Rough figures, taken from calculations and perturbed at random

approximate HSE06 run on alpha-Al2O3 (R-3c), F on O's site next to Hf on Al's site finished: pairing energy (> 0 is attractive) for neutral pair from neutral constituents = 1.82 eV
approximate HSE06 run on monoclinic ZrO2 (P21/c), Ca on Zr's site next to Ge on Zr's site (remark: the host may rearrange around Ca_Zr–Ge_Zr(0); the host may rearrange around Ca_Zr(0)) finished: pairing energy (> 0 is attractive) for (Ca_Zr-Ge_Zr)^× formed from Ca_Zr^× + Ge_Zr^× = 1.05 eV
approximate HSE06 run on wurtzite aluminium nitride (#186), complex formed by a lithium-for-aluminum substitution and a nitrogen vacancy finished: pairing energy (> 0 is attractive) for Fermi level in the middle of the gap = 1.76 eV
approximate HSE06 run on 4H-carborundum, complex formed by a germanium-for-silicon substitution and a magnesium-for-silicon substitution finished: pairing energy (> 0 is attractive) for Fermi level at the valence band maximum = 0.32 eV
approximate HSE06 run on monoclinic hafnium(IV) oxide (#14), complex formed by a nitrogen-for-oxygen substitution and a tin-for-hafnium substitution finished: pairing energy (> 0 is attractive) for (N_O-Sn_Hf)^• formed from N_O^• + Sn_Hf^× = 0.6 eV
approximate HSE06 run on 2H-WS2 (P63/mmc), Cl on S's site next to a vacancy of S finished: pairing energy (> 0 is attractive) for neutral pair from neutral constituents = 0.46 eV
approximate HSE06 run on α-quartz silicon(IV) oxide (#154), complex formed by a carbon-for-silicon substitution and a nitrogen-for-oxygen substitution finished: pairing energy (> 0 is attractive) for (C_Si-N_O)′ formed from C_Si^× + N_O′ = 0.45 eV
approximate HSE06 run on alpha-SnO (P4/nmm), N on O's site next to interstitial H finished: pairing energy (> 0 is attractive) for neutral pair from neutral constituents = 1.66 eV
approximate HSE06 run on zinc-blende Si0.5Ge0.5, complex formed by a boron-for-germanium substitution and a carbon-for-silicon substitution, an ordered alloy (remark: B_Ge–C_Si(-1) can rearrange into a lower defect; C_Si(0) can rearrange into a lower defect) finished: pairing energy (> 0 is attractive) for neutral pair from neutral constituents = -0.48 eV
approximate HSE06 run on c-elemental silicon, complex formed by nitrogen at a substitutional site and a nickel interstitial defect finished: pairing energy (> 0 is attractive) for Fermi level at the valence band maximum = 0.33 eV
approximate HSE06 run on bixbyite In2O3 (Ia-3), N on O's site next to interstitial H finished: pairing energy (> 0 is attractive) for neutral pair from neutral constituents = 1.55 eV
approximate HSE06 run on cubic scandium sesquioxide, complex formed by a fluorine-for-oxygen substitution and a fluorine-for-oxygen substitution finished: pairing energy (> 0 is attractive) for (F_O-F_O)′′ formed from F_O′ + F_O′ = -0.08 eV